Estimates from a network trained on simulations (not simulated directly).

CuMgSbTi (P4mm, No. 99)
functional: ML-r2SCAN
imaginary part of the interband dielectric function at 0.5 eV: 26.2

MgPd₂Y₆ (Immm, No. 71)
functional: ML-r2SCAN
imaginary part of the interband dielectric function at 0.5 eV: 70

AuIn₄Sr (Cmcm, No. 63)
functional: ML-r2SCAN
imaginary part of the interband dielectric function at 0.5 eV: 90

CeInPt (P6̄m2, No. 187)
functional: ML-r2SCAN
imaginary part of the interband dielectric function at 0.5 eV: 65